Surrogate-model predictions

{"compound": "wurtzite ZnO", "space_group": "P63mc", "system": "Sr on Zn's site next to interstitial F", "method": "surrogate HSE06", "remark": "shallow levels aren't counted", "(+1/0) defect level above the top of the valence band [eV]": 0.1}
{"compound": "cubic Y2O3", "space_group": "Ia-3", "system": "Ga on Y's site next to interstitial O", "method": "ML-estimated HSE06", "pairing energy (Ga_Y⁰ + Oᵢ⁻² -> (Ga_Y-Oᵢ)⁻², energy released on pairing) [eV]": 0.28}
{"compound": "monoclinic HfO2", "space_group": "P21/c", "system": "C on Hf's site next to In on Hf's site", "method": "ML-predicted HSE06", "remark": "shallow levels aren't counted", "(+1/0) defect level above the top of the valence band [eV]": 0.78}
{"compound": "WSe2", "space_group": "P63/mmc", "system": "Mo migration by the interstitial mechanism, bulk 2H, charge +2", "method": "ML-HSE06", "migration barrier [eV]": 1.34}
{"compound": "monoclinic ZrO₂", "system": "pair made of an oxygen monovacancy and a manganese interstitial defect (V_O–Mnᵢ)", "method": "surrogate HSE06", "pairing energy (V_O⁺¹ + Mnᵢ⁰ -> (V_O-Mnᵢ)⁺¹, energy released on pairing) [eV]": 1.06}
{"compound": "α-quartz SiO2", "space_group": "P3221", "system": "Na on Si's site next to Zn on Si's site", "method": "ML-HSE06", "pairing energy (neutral pair from neutral constituents, energy released on pairing) [eV]": 3.22}
{"compound": "gallium arsenide (GaAs)", "system": "pair made of a niobium dopant on a gallium site and a tellurium dopant on an arsenic site (Nb_Ga–Te_As)", "method": "ML-estimated HSE06", "pairing energy (Nb_Ga⁺¹ + Te_As⁺¹ -> (Nb_Ga-Te_As)⁺², energy released on pairing) [eV]": -0.21}
{"compound": "rutile GeO2", "space_group": "P42/mnm", "system": "Hf on Ge's site next to Mn on Ge's site", "method": "ML-predicted HSE06", "pairing energy (Hf_Ge⁰ + Mn_Ge⁺² -> (Hf_Ge-Mn_Ge)⁺², energy released on pairing) [eV]": 0.2}
{"compound": "bixbyite Sc₂O₃", "system": "pair made of a rhenium dopant on a scandium site and a zirconium dopant on a scandium site (Re_Sc–Zr_Sc)", "method": "ML-estimated HSE06", "pairing energy (EF at midgap, energy released on pairing) [eV]": -0.35}
{"compound": "cubic BAs", "space_group": "F4̄3m, cubic", "system": "vanadium interstitial migration, zinc-blende, charge state +3", "method": "ML-estimated r²SCAN", "migration barrier [eV]": 2.31}
{"compound": "gallium phosphide (GaP)", "system": "migration of the Se_P–V_P pair, charge state 0", "method": "ML-predicted r²SCAN", "migration barrier [eV]": 2.85}
{"compound": "tetragonal titanium oxide (TiO₂)", "space_group": "P4₂/mnm, tetragonal", "system": "migration of the Y_Ti–V_Ti pair, rutile, charge state -5", "method": "surrogate r²SCAN", "migration barrier [eV]": 2.01}
{"compound": "InGaZnO4 (IGZO)", "space_group": "P2/m", "system": "complex of an oxygen interstitial and substitutional boron on the zinc site, ordered alloy structure", "method": "estimated HSE06", "pairing energy (neutral pair from neutral constituents, energy released on pairing) [eV]": 0.91}
{"compound": "rutile SnO₂", "system": "pair made of a chlorine dopant on an oxygen site and an oxygen self-interstitial (Cl_O–Oᵢ)", "method": "ML-predicted HSE06", "pairing energy (Cl_O⁺¹ + Oᵢ⁺² -> (Cl_O-Oᵢ)⁺³, energy released on pairing) [eV]": -0.59}
{"compound": "orthorhombic nickel silicide (NiSi)", "space_group": "Pnma, orthorhombic", "system": "migration of the W_Ni–V_Ni pair, orthorhombic", "method": "estimated r²SCAN", "migration barrier [eV]": 2.54}
{"compound": "gallium nitride (GaN)", "system": "pair made of an oxygen dopant on a nitrogen site and a lithium interstitial defect (O_N–Liᵢ)", "method": "surrogate HSE06", "pairing energy (O_N⁺¹ + Liᵢ⁺¹ -> (O_N-Liᵢ)⁺², energy released on pairing) [eV]": -0.55}
{"compound": "ceria (CeO2)", "space_group": "Fm-3m", "system": "C on Ce's site next to Sr on Ce's site", "method": "ML-HSE06", "remark": "shallow levels aren't counted", "(-1/-2) defect level above the top of the valence band [eV]": 1.23}
{"compound": "beta-Si3N4", "space_group": "P63/m", "system": "Sn on Si's site next to Ti on Si's site", "method": "estimated HSE06", "remark": "shallow levels aren't counted", "(-1/-2) defect level above the top of the valence band [eV]": 4.51}
{"compound": "Si", "system": "pair made of a platinum substitutional and a nickel interstitial defect (Pt_Si–Niᵢ)", "method": "surrogate HSE06", "pairing energy (neutral pair from neutral constituents, energy released on pairing) [eV]": 0.53}
{"compound": "A-La₂O₃", "system": "pair made of a carbon dopant on an oxygen site and a hafnium dopant on a lanthanum site (C_O–Hf_La)", "method": "surrogate HSE06", "remark": "shallow levels aren't counted", "(0/-1) defect level above the top of the valence band [eV]": 3.36}
{"compound": "BN", "space_group": "F-43m", "system": "Ge on B's site next to interstitial Cr", "method": "surrogate HSE06", "pairing energy (Ge_B⁰ + Crᵢ⁻¹ -> (Ge_B-Crᵢ)⁻¹, energy released on pairing) [eV]": 2.39}
{"compound": "Si2N2O", "space_group": "Cmc21", "system": "Ag on Si's site next to interstitial Fe", "method": "ML-predicted HSE06", "pairing energy (neutral pair from neutral constituents, energy released on pairing) [eV]": 4.4}
{"compound": "alpha-Al₂O₃", "space_group": "R3̄c, rhombohedral", "system": "pair made of an arsenic dopant on an aluminum site and an iron dopant on an aluminum site (As_Al–Fe_Al)", "method": "ML-predicted HSE06", "pairing energy (As_Al⁰ + Fe_Al⁰ -> (As_Al-Fe_Al)⁰, energy released on pairing) [eV]": 0.4}
{"compound": "c-In₂O₃", "system": "pair made of a sulfur dopant on an oxygen site and a zinc dopant on an indium site (S_O–Zn_In)", "method": "ML-predicted HSE06", "pairing energy (S_O⁰ + Zn_In⁻¹ -> (S_O-Zn_In)⁻¹, energy released on pairing) [eV]": 0.66}
{"compound": "tetragonal tin oxide (SnO)", "space_group": "P4/nmm, tetragonal", "system": "vanadium interstitial migration, tetragonal, charge state +3", "method": "ML-predicted r²SCAN", "migration barrier [eV]": 0.93}
{"compound": "β-Ga₂O₃", "space_group": "C2/m, monoclinic", "system": "pair made of a germanium dopant on a gallium site and a sodium interstitial defect (Ge_Ga–Naᵢ)", "method": "surrogate HSE06", "pairing energy (Ge_Ga⁺¹ + Naᵢ⁺¹ + 2 e⁻ -> (Ge_Ga-Naᵢ)⁰, energy released on pairing) [eV]": -0.05}
{"compound": "cubic calcium fluoride (CaF₂)", "space_group": "Fm3̄m, cubic", "system": "copper interstitial migration, fluorite-type, charge state 0", "method": "ML-estimated r²SCAN", "migration barrier [eV]": 1.17}
{"compound": "cubic diamond (C)", "system": "pair made of a germanium substitutional and a tellurium substitutional (Ge_C–Te_C)", "method": "estimated HSE06", "pairing energy (Ge_C⁰ + Te_C⁺² -> (Ge_C-Te_C)⁺², energy released on pairing) [eV]": -1.61}
{"compound": "aluminum nitride (AlN)", "system": "pair made of a phosphorus dopant on an aluminum site and a nitrogen monovacancy (P_Al–V_N)", "method": "surrogate HSE06", "pairing energy (neutral pair from neutral constituents, energy released on pairing) [eV]": 2.38}
{"compound": "magnesium oxide (MgO)", "system": "pair made of an arsenic dopant on an oxygen site and a strontium dopant on a magnesium site (As_O–Sr_Mg)", "method": "estimated HSE06", "pairing energy (neutral pair from neutral constituents, energy released on pairing) [eV]": 0.19}
{"compound": "α-BeO", "system": "pair made of a magnesium dopant on a beryllium site and a nickel dopant on a beryllium site (Mg_Be–Ni_Be)", "method": "surrogate HSE06", "remark": "shallow levels aren't counted", "(+2/+1) defect level above the top of the valence band [eV]": 0.29}
{"compound": "2H-MoS₂", "space_group": "P6₃/mmc, hexagonal", "system": "pair made of an aluminum dopant on a molybdenum site and a nitrogen dopant on a sulfur site (Al_Mo–N_S)", "method": "estimated HSE06", "pairing energy (Al_Mo⁻¹ + N_S⁰ + h⁺ -> (Al_Mo-N_S)⁰, energy released on pairing) [eV]": 0.43}